Predictions of a model fitted to DFT for real and hypothetical materials (not first-principles results)

ML-r2SCAN+rVV10 gives 2L-Ca2CoO2Br2 (remark: this method failed a lab check) a work of separation of 0.30 J/m².

ML-r2SCAN+U and HSE06 gives SrPuTiNi2Se2O12 [P-1] an electronic permittivity of 4.1.

ML-DFT-r2SCAN gives the ZnMnO3(12-32) surface [R3c] an ionization potential of 6.4 eV.

ML-DFT-r2SCAN predicts that the interface between Ba3Ca and ZrO2, with 4.5 interfacial O atoms per nm² (remark: a learned potential made the glass; this method failed a lab check) has an effective work function of 3.5 eV.

ML-r2SCAN+rVV10 gives bilayer TiVS4 (remark: this method failed a lab check) a work of separation of 0.34 J/m².

ML-r2SCAN with HSE06 band edges predicts that substitutional Y on the vanadium site (Y_V) in CaV2O6 [Pmn21] (remark: further charges may be stable) has a transition level above valence band (+1/0) of 1.3 eV.

ML-DFT-r2SCAN gives the interface between crystalline Ti3ZrSe4 and HfO2 (remark: a learned potential made the glass) a unrelaxed work of separation of 1.9 J/m².

ML-DFT-HSE06 predicts that O on N's site in Mg2GaPN4 [Pmn21] (remark: further charges may be stable) has a transition level above valence band (0/-1) of 3.5 eV.

ML-r2SCAN+rVV10 predicts that the Bi10Te2RhAu3(0001) surface [R-3m] has a work function of 4.4 eV.

ML-DFT-r2SCAN gives the interface between crystalline VC and Al2O3 (remark: a learned potential made the glass) a unrelaxed work of separation of 0.8 J/m².

ML-r2SCAN with HSE06 band edges gives InP(110) covered by VNi2Ga (remark: this method failed a lab check) an electron barrier of 0.2 eV.

ML-DFT-r2SCAN gives amorphous Ta54La31Si15 oxide (remark: a learned potential made the glass) a predicted gap with tail states of 4.0 eV.

ML-DFT-r2SCAN predicts that amorphous Sc44Al43Si13 oxide (remark: a learned potential made the glass) has a static dielectric constant of 12.

ML-DFT-r2SCAN gives Cu2NiGeO4 [C2/m] a shear modulus of 62 GPa.

ML-DFT-r2SCAN predicts that Al16Ga8FeCo7O48 [I4/mcm] has an electronic permittivity by r2SCAN of 4.2.

ML-DFT-r2SCAN predicts that amorphous Sb39Ge16Se45 (remark: a learned potential made the glass) has a static dielectric constant of 26.

ML-DFT-r2SCAN predicts that CaRb2TiSe4 [I222] has an electronic permittivity of 4.3.

ML-r2SCAN+rVV10 predicts that β-PbF2(110) deposited on spinel ZnCr2O4(110), fit 2 (remark: this method failed a lab check) has a work of separation of 1.4 J/m².

ML-DFT-HSE06 gives interstitial H in Mg3WO6 [R-3] (remark: further charges may be stable) a transition level above valence band (0/-1) of 4.5 eV.

ML-DFT-r2SCAN predicts that AgFeRhGe2 [I-4m2] has a formation energy of -0.1 eV/atom.

ML-DFT-r2SCAN predicts that the (110) surface of MgH2Se2O8 [P21/c] has an ionization potential of 8.5 eV.

ML-DFT-r2SCAN gives a neutral Fe vacancy (V_Fe) in Ti4FeC3 [P63/mmc] (Fe-rich limit) a formation energy of 0.6 eV.

ML-r2SCAN+rVV10 predicts that amorphous Se48As21Ga16Ge15 (remark: a learned potential made the glass) has a Young's modulus of 29 GPa.

ML-r2SCAN+rVV10 predicts that Pt(001) on a B-terminated Ta2B(001) substrate (remark: this method failed a lab check) has a work of separation of 5.4 J/m².

ML-DFT-r2SCAN gives amorphous C68Fe32 (remark: a learned potential made the glass) a density of 5.8 g/cm³.

ML-DFT-r2SCAN gives the MgAgInGa(11-20) surface [R3m] a work function of 4.2 eV.

ML-DFT-HSE06 gives CeCdV2O8 [P-3m1] a predicted band gap of 3.5 eV.

ML-DFT-r2SCAN predicts that Co3GaPb2 [P6/mmm] has a plasma frequency of 3.0 eV.

ML-r2SCAN+rVV10 predicts that AgGa4P3Se2 [C2/c] has a shear modulus of 35 GPa.

ML-DFT-r2SCAN predicts that Cu2GaAlSe2S2 [C2] has an electronic permittivity of 7.2.

ML-DFT-r2SCAN predicts that the Hf4NbPd3(001) surface [P4/mmm] has a work function of 4.3 eV.

ML-r2SCAN+rVV10 predicts that Cu3Au(111) on In2O3(11−20) (corundum structure) (remark: this method failed a lab check) has a work of separation of 1.4 J/m².